a-La0.51Si0.49O1.335N0.273; ML-HSE (remark: a learned potential made the glass); predicted Eg including tail states 4.6 eV
amorphous La70Al18Si12 oxide; ML-r²SCAN (remark: a learned potential made the glass); predicted Eg including tail states 4.1 eV